Estimates, from a fitted model

# ML-estimated T_m [K]; ML-estimated incompressibility [GPa]; ML-estimated shear modulus [GPa]
KBSeO: 722, 18.7, 8.6
K3BBr6: 622, 12.7, 5.5
GaSm: 1530, 63, 39.7
ScTeAu: 1551, 65, 30.5
Sr2Zn(FeO2)6: 1623, 109, 40.2
Ca3Fe4O9: 1805, 139, 61
FeI3: 619, 12.8, 7.8
Ir3Tm: 2352, 223, 77
FeSb2Se4 (Fd-3m, no. 227): 895, 34.2, 13.8
Ru4Pd13: 1654, 213, 80
InZnAlS4: 1431, 48.6, 24.4
I3LaSi: 870, 18.6, 9.0
Ga0.8455Si0.0445B2: 1305, 143, 90
TbK3I6: 898, 11.3, 5.7
BNi0.7Fe0.3 (Pm-3m, no. 221): 1587, 257, 121
Co2CdBr6: 767, 18.6, 9.1
Sr2Te3O8: 1232, 38.0, 20.8
GdAs2 (Fd-3m, no. 227): 1604, 75, 42.6
BaKNaMnP2O8: 1372, 65, 36.9
TmP: 2935, 99, 66
PbS2: 1021, 56, 24.9
InAgLa (P6_3mc, no. 186): 1238, 60, 26.7
Co3La: 1312, 98, 27.9
GaCs3Br6: 756, 11.8, 5.3
OsGa: 1951, 251, 101
Ga2SnBaS6: 1281, 38.1, 19.9
Br3N (Pnma): 244, 7.9, 4.88
Zn3Ni3In12BeS25: 1318, 64, 26.5
CrGeAu: 1069, 103, 34.7
Ag6AsF21Ru3: 763, 46.2, 12.5
LiCOBr: 533, 13.5, 7.8
Cu2TeBr6: 585, 18.1, 8.4